{"formula": "amorphous Si0.88Ca0.12OxNy (N/(N+O) = 0.83)", "xc": "ML-r2SCAN+rVV10", "remark": "a learned potential made the glass", "Young's modulus E [GPa]": 197}
{"formula": "Na2VTlO2", "sg": "No. 205", "xc": "ML-r²SCAN", "electron effective mass [m_0]": 1.85}
{"formula": "amorphous La0.73Ta0.15Te0.06Zr0.06O1.71", "xc": "ML-r²SCAN", "remark": "a learned potential made the glass", "static relative permittivity": 24.5}
{"formula": "Na9Co2Ni4Se3", "sg": "No. 98", "xc": "ML-r2SCAN+rVV10", "formation energy per atom [eV/atom]": -0.30}
{"formula": "Y(0001) on SrF2(111) (fluorite structure)", "xc": "ML-r2SCAN+rVV10 with HSE06 band edges", "Schottky barrier to the conduction band [eV]": 1.61}
{"formula": "amorphous Al21As7Ge7Se65", "xc": "an ML model of a learned potential", "volumetric mass density [g/cm³]": 3.89}
{"formula": "Rb4HfMo4O16", "sg": "No. 15", "case": "missing Rb atom (V_Rb), in the growth that favours it most", "xc": "ML-r2SCAN with HSE06 band edges", "remark": "further charges may be stable", "midgap formation energy [eV]": 0.81}
{"formula": "Ca2Mn2Cu3O8F2", "sg": "No. 2", "xc": "ML-r²SCAN", "bulk modulus B_0 [GPa]": 137}
{"formula": "Cs2K2ScNiIr2O12", "sg": "No. 14", "xc": "ML-r²SCAN", "G-modulus [GPa]": 28.8}
{"formula": "a-SiO2/a-HfO2 heterostructure with a ternary oxide interlayer of 75 cation% Ga and 25 cation% In", "xc": "ML-r²SCAN", "remark": "a learned potential made the glass; this method failed a lab check; the HfO2 is largely crystalline", "V_th shift [V]": 0.047}
{"formula": "Zn2Sn2AsP3(10-1) surface", "sg": "No. 5", "xc": "ML-r2SCAN+rVV10", "ionization potential (IP) [eV]": 5.31}
{"formula": "LiSrCoF6", "sg": "No. 14", "case": "interchange of one Sr atom and one Li atom, charge: 0", "xc": "ML-r2SCAN+U", "site-exchange energy for two neighboring atoms [eV]": 1.44}